# Output of a DFT surrogate for materials that may not exist (not first-principles results)

compound & space group & functional & result \\
\hline
C$_{5}$H$_{3}$N$_{3}$OS & C2/c & ML-r²SCAN & ε$_{ionic}$ 1.15 \\
Sc$_{5}$Au & P-62m & ML-r²SCAN & imaginary part of the dielectric function at 633 nm 18.2 \\
CaO$_{2}$ & I4/mmm & ML-r²SCAN & in-plane (ab) hole effective mass 2.52 m0 \\
Sb2O2(SO4) & P21212 & ML-r2SCAN+rVV10 & largest phonon band gap 218 cm⁻¹ \\